ML-r²SCAN predicts that NbPtAl [P6$_3$/mmc] has a R at λ = 650 nm of 61 %.
ML-r²SCAN predicts that Hf$_{16}$Zn$_3$Fe$_4$Ru$_9$ [I$\bar{4}$m2] has an imaginary dielectric function ε$_2$ (interband only) at 3 eV of 19.
ML-r²SCAN gives Ca3Hf2Mg5SnPt7 [P-3m1] an elastic modulus c$_{33}$ of 119 GPa.
ML-r²SCAN gives ScCoAl$_2$ [Cmcm] a lowest bare plasma energy over all polarisations of 3.6 eV.
ML-r²SCAN predicts that NiCu$_6$Zn [P4/mmm] has a VLT (10 nm film) of 29 %.
ML-r²SCAN gives Ti$_2$Mn$_3$Zn$_6$Ir$_4$ [P$\bar{1}$] a R at λ = 450 nm of 53 %.
ML-r²SCAN shifted to the HSE06 gap + spin-orbit coupling predicts that Sr$_2$Bi$_2$O$_2$Se$_3$ [C2/m] has a direct absorption onset at α = 10 μm⁻¹ of 1.9 eV.
ML-r²SCAN gives Mg$_3$Zr$_2$Cu$_4$Ni$_2$W$_2$ [Pmm2] an ε″(633 nm) of 22.